Output of a DFT surrogate for possibly hypothetical materials.

Calculations on Bi2MgSe4 (R-3m) (at 300 K) with ML-r2SCAN+rVV10 yield a kL (no isotope scattering) of 1.98 W m-1 K-1.
With ML-r2SCAN+rVV10, we obtain for amorphous Si55B24Al21 oxide (remark: a learned potential made the glass) a density of 2.21 g cm⁻³.
With ML-r2SCAN+rVV10 with HSE06 band edges, we obtain for YCuS₂(100) on Ge(111) a VBM of YCuS₂ relative to Ge of -1.74 eV.
Calculations on NaFe(MoO₄)₂ (C2/m, monoclinic) with ML-HSE06 yield an optical permittivity ε_opt of 3.45.
With ML-r²SCAN, we obtain for Er4CdO2 (Cmcm) a K0 of 101 GPa.
Calculations on GaLaAlOxNy glass (Ga:La:Al = 43:34:23, O:N = 86:14) with ML-r²SCAN (remark: a learned potential made the glass) yield an estimated energy gap including band tails of 3.06 eV.
Calculations on PtThO₄ (platinum thorium oxide) (Pmn2₁, orthorhombic) with ML-r2SCAN, quasi-harmonic to first order yield an αV/3 at 300 K (r2SCAN) of 4.7 ppm/°C.
Calculations on Mg₀.₄Hf₀.₃₇Si₀.₂₃O₁.₆ glass with ML-r2SCAN+rVV10 (remark: a learned potential made the glass) yield a Young's modulus E of 123 GPa.
With ML-r2SCAN+rVV10, we obtain for C₁₆H₁₄BrVO₃S (P1, triclinic) a conduction-band effective mass of 14.8 m0.
With ML-r²SCAN, we obtain for the Ti-Hf-Pt compound TiHfPt (P4/nmm, tetragonal) an estimated band gap of 0.00 eV.
Calculations on the interface of Al₀.₁₈₇₅Ga₀.₈₁₂₅As₀.₈₇₅P₀.₁₂₅ with Zn₀.₃₇₅Cd₀.₁₈₇₅Mg₀.₄₃₇₅S₀.₄₃₇₅Se₀.₅₆₂₅ grown on InP(001) with ML-HSE06 + SOC (remark: this method failed a lab check) yield a VBM of Al₀.₁₈₇₅Ga₀.₈₁₂₅As₀.₈₇₅P₀.₁₂₅ relative to Zn₀.₃₇₅Cd₀.₁₈₇₅Mg₀.₄₃₇₅S₀.₄₃₇₅Se₀.₅₆₂₅ of 1.41 eV.
Calculations on C10I2N4O8Pb3 (I41/a) with ML-HSE06 yield an estimated band gap of 3.66 eV.
Calculations on substitutional Tb on the In site in CuInZrSe₃ (copper indium zirconium selenide) (Cmcm, orthorhombic) with ML-r2SCAN with HSE06 band edges (remark: further charges may be stable; 4f levels left out) yield a (1+/0) charge transition level above the VBM of 0.81 eV.
Calculations on PdS₂ monolayer in contact with Ir(110) with ML-r2SCAN+rVV10 yield an energy per unit area to separate the interface into unrelaxed slabs of 2.65 J/m2.
Calculations on amorphous C37H50Si13 at 2.224 g/cm³ with ML-r2SCAN+rVV10 (remark: a learned potential made the glass) yield a Young's modulus E of 158 GPa.
With ML-r²SCAN, we obtain for largely disordered BaMo on amorphous HfSiO4 with 2 O/nm² between them (remark: a learned potential made the glass; this method failed a lab check) a gate electrode EWF of 3.48 eV.
With ML-r2SCAN with HSE06 band edges, we obtain for Nb on Th's site in Rb4ThMo4O16 (C2/c) (remark: further charges may be stable) a (0/1-) charge transition level above the VBM of 4.44 eV.
With ML-HSE06 + SOC, we obtain for In0.3125Al0.6875N/Al0.3125Ga0.6875N on GaN(0001) (remark: this method failed a lab check) a VBM of In₀.₃₁₂₅Al₀.₆₈₇₅N relative to Al₀.₃₁₂₅Ga₀.₆₈₇₅N of 0.21 eV.
Calculations on InBI6 (C2) with ML-r2SCAN+rVV10 yield a hole effective mass mp* of 1.74 m0.
Calculations on ScMn₆Si₆ (scandium manganese silicide) (P6/mmm, hexagonal) with ML-r²SCAN yield a shear elastic modulus of 130 GPa.
Calculations on NaSn₂IBr₄ (C2/m, monoclinic) with ML-HSE06 yield an estimated band gap of 2.83 eV.
With ML-r2SCAN+rVV10, we obtain for the KPrS₂(101̄4)/Sr₃P₂O₈(0001) interface (remark: this method failed a lab check) an ideal work of separation (W_sep) of 0.59 J/m2.
Calculations on SiBMgOxNy glass (Si:B:Mg = 65:25:10, O:N = 49:51) with ML-r2SCAN+rVV10 (remark: a learned potential made the glass) yield a density of 2.57 g cm⁻³.
With ML-r2SCAN+rVV10, we obtain for S₁₈Se₁₈Ta₂₀Ti₄₄ glass (remark: a learned potential made the glass) a density of 7.35 g cm⁻³.